These calculated values have been blurred a little, so none is exact.

The short answer is that the approximate HSE06 + spin-orbit coupling band offset VBM(In<sub>0.8125</sub>Al<sub>0.1875</sub>As<sub>0.6875</sub>P<sub>0.3125</sub>) − VBM(InAs) for In0.8125Al0.1875As0.6875P0.3125/InAs on InAs(001) is about -0.01 eV.
When the junction between In<sub>0.125</sub>Al<sub>0.875</sub>As<sub>0.25</sub>Sb<sub>0.75</sub> and In<sub>0.0625</sub>Al<sub>0.4375</sub>Ga<sub>0.5</sub>Sb (substrate: InAs<sub>0.6875</sub>Sb<sub>0.3125</sub>(001)) is treated with approximate HSE06 + spin-orbit coupling, the band offset VBM(In<sub>0.125</sub>Al<sub>0.875</sub>As<sub>0.25</sub>Sb<sub>0.75</sub>) − VBM(In<sub>0.0625</sub>Al<sub>0.4375</sub>Ga<sub>0.5</sub>Sb) is -0.29 eV.
For the junction between In<sub>0.0625</sub>Al<sub>0.9375</sub>As<sub>0.625</sub>Sb<sub>0.375</sub> and In<sub>0.1875</sub>Ga<sub>0.8125</sub>As<sub>0.6875</sub>Sb<sub>0.3125</sub> (substrate: InP(001)), the approximate HSE06 + spin-orbit coupling band offset VBM(In<sub>0.0625</sub>Al<sub>0.9375</sub>As<sub>0.625</sub>Sb<sub>0.375</sub>) − VBM(In<sub>0.1875</sub>Ga<sub>0.8125</sub>As<sub>0.6875</sub>Sb<sub>0.3125</sub>) is about -0.24 eV.
In approximate dielectric-dependent hybrid + spin-orbit coupling, the band offset VBM(KNb<sub>0.5</sub>Sb<sub>0.5</sub>O<sub>3</sub>) − VBM(AgTaO<sub>3</sub>) associated with the junction between KNb<sub>0.5</sub>Sb<sub>0.5</sub>O<sub>3</sub> and AgTaO<sub>3</sub> (substrate: LSAT(001)) is about -1.23 eV.
For ZnS0.5625Te0.4375/MgS0.8125Se0.125Te0.0625 on ZnSe0.9375Te0.0625(001), the band offset VBM(ZnS<sub>0.5625</sub>Te<sub>0.4375</sub>) − VBM(MgS<sub>0.8125</sub>Se<sub>0.125</sub>Te<sub>0.0625</sub>) at the approximate HSE06 + spin-orbit coupling level of theory is 1.10 eV.
Applied to the junction between In<sub>0.3125</sub>Ga<sub>0.6875</sub>As<sub>0.9375</sub>Sb<sub>0.0625</sub> and Al<sub>0.875</sub>Ga<sub>0.125</sub>As<sub>0.625</sub>Sb<sub>0.375</sub> (substrate: In<sub>0.625</sub>Ga<sub>0.375</sub>P(001)), approximate HSE06 + spin-orbit coupling gives the band offset VBM(In<sub>0.3125</sub>Ga<sub>0.6875</sub>As<sub>0.9375</sub>Sb<sub>0.0625</sub>) − VBM(Al<sub>0.875</sub>Ga<sub>0.125</sub>As<sub>0.625</sub>Sb<sub>0.375</sub>) as -0.01 eV.
Modelling Hg0.3125Cd0.6875Te/Cd0.1875Mg0.8125Te on MgTe(001) with approximate HSE06 + spin-orbit coupling, one finds that the band offset VBM(Hg<sub>0.3125</sub>Cd<sub>0.6875</sub>Te) − VBM(Cd<sub>0.1875</sub>Mg<sub>0.8125</sub>Te) is about 0.64 eV.
Estimated band offset VBM(Al<sub>0.125</sub>Ga<sub>0.875</sub>As<sub>0.3125</sub>P<sub>0.6875</sub>) − VBM(Al<sub>0.5</sub>Ga<sub>0.5</sub>P) for the junction between Al<sub>0.125</sub>Ga<sub>0.875</sub>As<sub>0.3125</sub>P<sub>0.6875</sub> and AlGaP (Al content 50%) (substrate: GaP(001)) (approximate HSE06 + spin-orbit coupling): 0.47 eV.
The table lists the approximate HSE06 + spin-orbit coupling band offset VBM(GaSb) − VBM(In<sub>0.375</sub>Al<sub>0.625</sub>As<sub>0.4375</sub>Sb<sub>0.5625</sub>) for the junction between GaSb and In<sub>0.375</sub>Al<sub>0.625</sub>As<sub>0.4375</sub>Sb<sub>0.5625</sub> (substrate: GaSb(001)) as about 0.58 eV.
